Machine-learning estimates, not calculations

According to estimated r²SCAN, ruthenium diffusing interstitially in wurtzite gallium(III) nitride (q=+3) has a migration barrier of 1.96 eV. At the ML-predicted r²SCAN level, Ta migration by the interstitial mechanism in BAs in F-43m (zinc-blende, charge 0) shows a migration barrier of 2.71 eV. According to ML-estimated HSE, iron diffusing interstitially in θ-aluminium oxide (q=0) has a migration barrier of 0.14 eV. According to ML-HSE, cobalt diffusing interstitially in α-quartz germanium oxide (q=+1) has a migration barrier of 0.28 eV. At the ML-predicted r²SCAN level, W migration by the interstitial mechanism in HfSiO4 in I41/amd (zircon-type, charge 0) shows a migration barrier of 1.07 eV. According to ML-r²SCAN, migration of the As_O–V_O pair in rock-salt magnesia (q=+1) has a migration barrier of 2.95 eV. At the estimated r²SCAN level, vanadium diffusing interstitially in monoclinic zirconium oxide (q=+5) shows a migration barrier of 2.01 eV. At the ML-estimated HSE level, S migration by the vacancy mechanism in Y2O3 in Ia-3 (bixbyite, on O's site, paired with a vacancy of O, charge 0) shows a migration barrier of 2.52 eV. According to estimated r²SCAN, argon diffusing interstitially in orthorhombic disilicon dinitride oxide (q=-2) has a migration barrier of 1.16 eV. At the ML-HSE level, nickel diffusing interstitially in 3C-carborundum (q=+1) shows a migration barrier of 1.9 eV. At the surrogate r²SCAN level, Ba migration by the interstitial mechanism in WS2 in P63/mmc (bulk 2H, charge +2) shows a migration barrier of 1.5 eV. According to ML-predicted r²SCAN, vanadium diffusing interstitially in wurtzite aluminium nitride (q=0) has a migration barrier of 2.03 eV.